Estimates for ideal, clean interfaces

| Formula | Method | Remark | Work of separation [J/m²] |
|---|---|---|---|
| Nb3Pt (111) on Pm (0001) | ML-estimated r²SCAN+rVV10 | - | 3.4 |
| TmTl (110) on Cu (110) | ML-estimated r²SCAN+rVV10 | - | 2.88 |
| AgGaSe2 (101) on Sr4As2O (110) | ML-estimated r²SCAN+rVV10 | - | 1.04 |
| MoN (10-10) on YMg (110) | ML-estimated r²SCAN+rVV10 | - | 3.39 |
| MoP (10-11) on MgPd (110) | ML-estimated r²SCAN+rVV10 | - | 2.86 |
| I41/a CaZnF4(112) on Fm-3m GeTe(111) | ML-estimated r²SCAN+rVV10 | - | 0.4 |
| AlAsO4 (10-12) on P2O5 (100) | ML-estimated r²SCAN+rVV10 | - | 1.05 |
| Dy (0001) on Cu3Au (111) | ML-estimated r²SCAN+rVV10 | - | 3.13 |
| LiPb (10-11) on Nb3Se4 (10-10) | ML-estimated r²SCAN+rVV10 | - | 1.33 |
| SrMg (110) on PrMg2 (110) | ML-estimated r²SCAN+rVV10 | - | 1.4 |
| LiTl (110) on ilmenite-type CaSnO3 (01-12) | ML-estimated r²SCAN+rVV10 | this method failed a lab check: work of separation | 1.15 |
| Fd-3m ZrW2(100) on I4/mmm WSi2(110) | ML-estimated r²SCAN+rVV10 | - | 4.35 |